1. rhombohedral ZrNBr (zirconium nitride bromide) (R-3m, no. 166), point defect Se_Br, in the growth that favours it most: ML-r2SCAN+rVV10 with HSE06 band edges (remark: further charges may be stable) formation energy in the 0 charge state with the Fermi level at the valence band maximum 1.5 eV